Approximate values: calculated results with some random noise added.

With exchange and correlation described by approximate r²SCAN with HSE06 band edges, the Schottky barrier height for electrons for Ta$_2$Si/Si (111), with interfacial Li (remark: this method failed its lab check) is about 0.04 eV.
This section concerns NbGe2 on Si(111), whose Schottky barrier height for electrons in approximate r²SCAN with HSE06 band edges is about 0.7 eV.
Within the approximate r²SCAN with HSE06 band edges approximation, the Schottky barrier height for electrons for Ta$_3$B$_4$/BAs (110) (remark: this method failed its lab check) takes the value about 1.6 eV.
For the Schottky barrier height for electrons for CuS/Si (111) (remark: this method failed its lab check), the approximate r²SCAN with HSE06 band edges value is -0.06 eV.
Checked the approximate r²SCAN with HSE06 band edges Schottky barrier height for electrons for ScIn$_3$/GaN (10-10) (remark: this method failed its lab check) and got 0.30 eV.
The approximate r²SCAN with HSE06 band edges prediction for the Schottky barrier height for electrons of Hf/diamond (110) (remark: this method failed its lab check) is 3.89 eV.
Using approximate r²SCAN with hybrid band edges, we find that the CBO (Ta$_2$Ti$_2$O$_9$ relative to 4H-SiC) for amorphous Ta2Ti2O9 on 4H-SiC (remark: a learned potential made the glass; this method failed a lab check: barrier for electrons) is about 0.19 eV.
For the Schottky barrier height for electrons of Mg$_5$Ga$_2$/β-Ga$_2$O$_3$ (001) (remark: this method failed its lab check), approximate r²SCAN with HSE06 band edges yields about -0.1 eV.
According to approximate r²SCAN+rVV10 with HSE06 band edges, the Schottky barrier height for electrons for a film of NiB (111) (Cmcm) on Sb$_2$S$_3$ (101) (Pnma) (remark: this method failed a lab check: a barrier's change between two metals on one substrate) equals 0.8 eV.
Checked the approximate r²SCAN with hybrid band edges CBO (Ga$_{0.6}$Ge$_{0.4}$O$_{1.24}$N$_{0.31}$ relative to GaN) for amorphous Ga0.6Ge0.4O1.24N0.31 on GaN (remark: a learned potential made the glass; this method failed a lab check: barrier for electrons) and got about 0.5 eV.
Evaluating the Schottky barrier height for electrons for Cr$_3$Ge/InAlAs$_2$ (001) (remark: this method failed its lab check) with approximate r²SCAN with HSE06 band edges gives 0.66 eV.
